Output of a DFT surrogate for real and hypothetical materials:

When BrF5 (Pnma) is calculated with ML-r2SCAN meta-GGA, the ΔE_f is -0.96 eV per atom.